Predictions of a model fitted to DFT for possibly hypothetical materials (not first-principles results)

When a stack with a mixed oxide of lead (50%) and zirconium (50%) between amorphous SiO<sub>2</sub> and amorphous HfO<sub>2</sub> is calculated with ML-r2SCAN (remark: a learned potential made the glass; this method failed a lab check; the HfO2 is largely crystalline), the threshold shift is -0.528 V.
When a stack with a mixed oxide of beryllium (75%) and phosphorus (25%) between amorphous SiO<sub>2</sub> and amorphous HfO<sub>2</sub> is calculated with ML-r2SCAN (remark: a learned potential made the glass; this method failed a lab check; the HfO2 is largely crystalline), the threshold shift is 0.016 V.
When a stack with a mixed oxide of rhodium (75%) and barium (25%) between amorphous SiO<sub>2</sub> and amorphous HfO<sub>2</sub> is calculated with ML-r2SCAN (remark: a learned potential made the glass; this method failed a lab check; the HfO2 is largely crystalline), the threshold shift is -0.789 V.
We ran ML-r2SCAN on amorphous SiO2/HfO2 with an oxide layer of 75% C and 25% Lu (remark: a learned potential made the glass; this method failed a lab check; the HfO2 is largely crystalline) and found that its threshold shift is -0.460 V.
When a stack with a mixed oxide of beryllium (50%) and indium (50%) between amorphous SiO<sub>2</sub> and amorphous HfO<sub>2</sub> is calculated with ML-r2SCAN (remark: a learned potential made the glass; this method failed a lab check; the HfO2 is largely crystalline), the threshold shift is -0.038 V.
We ran ML-r2SCAN on a stack with a mixed oxide of promethium (75%) and gadolinium (25%) between amorphous SiO<sub>2</sub> and amorphous HfO<sub>2</sub> (remark: a learned potential made the glass; this method failed a lab check; the HfO2 is largely crystalline) and found that its threshold shift is -0.532 V.
We ran ML-r2SCAN on amorphous SiO2/HfO2 with an oxide layer of Sn, at 10.9×10¹⁴ cations/cm² (remark: a learned potential made the glass; this method failed a lab check; the HfO2 is largely crystalline) and found that its threshold shift is -0.016 V.
We ran ML-r2SCAN on a stack with a mixed oxide of tin (50%) and zirconium (50%) between amorphous SiO<sub>2</sub> and amorphous HfO<sub>2</sub> (remark: a learned potential made the glass; this method failed a lab check; the HfO2 is largely crystalline) and found that its threshold shift is -0.101 V.
When a stack with a mixed oxide of lead (75%) and zirconium (25%) between amorphous SiO<sub>2</sub> and amorphous HfO<sub>2</sub> is calculated with ML-r2SCAN (remark: a learned potential made the glass; this method failed a lab check; the HfO2 is largely crystalline), the threshold shift is -0.726 V.
When a stack with a mixed oxide of niobium (75%) and technetium (25%) between amorphous SiO<sub>2</sub> and amorphous HfO<sub>2</sub> is calculated with ML-r2SCAN (remark: a learned potential made the glass; this method failed a lab check; the HfO2 is largely crystalline), the threshold shift is -0.294 V.
When a stack with a mixed oxide of carbon (50%) and holmium (50%) between amorphous SiO<sub>2</sub> and amorphous HfO<sub>2</sub> is calculated with ML-r2SCAN (remark: a learned potential made the glass; this method failed a lab check; the HfO2 is largely crystalline), the threshold shift is -0.381 V.
We ran ML-r2SCAN on a stack with a mixed oxide of niobium (50%) and thorium (50%) between amorphous SiO<sub>2</sub> and amorphous HfO<sub>2</sub> (remark: a learned potential made the glass; this method failed a lab check; the HfO2 is largely crystalline) and found that its threshold shift is -0.220 V.